Within ML-r²SCAN+rVV10, triclinic As1 Cs5 Fr2 Na6 P4 (P1) is found to have a ΔEf with SOC of -0.44 eV atom⁻¹.
Within ML-r²SCAN+rVV10, TaOBr2 (R3m) is found to have a ΔEf with SOC of -1.76 eV atom⁻¹.
Within ML-r²SCAN, hexagonal Sb1 U2 (P6/mmm) is found to have a ΔEf with SOC of -0.29 eV atom⁻¹.
monoclinic Ga2 Pd4 Pt5 (C2/m) was studied in ML-r²SCAN, where its ΔEf with SOC equals -0.31 eV atom⁻¹.
Within ML-r²SCAN, rhombohedral Al4 Co7 Mo1 Ni1 Pt1 Ti6 (R-3m) is found to have a ΔEf with SOC of -0.55 eV atom⁻¹.
Y4Cu4AgSb2 (P42/mnm) was studied in ML-r²SCAN, where its ΔEf with SOC equals -0.57 eV atom⁻¹.
Within ML-r²SCAN, hexagonal Fe1 Ni1 Sb2 Ti2 (P-6) is found to have a ΔEf with SOC of -0.42 eV atom⁻¹.
Within ML-r²SCAN, orthorhombic Ge2 Pt3 Sc1 (Imma) is found to have a ΔEf with SOC of -0.71 eV atom⁻¹.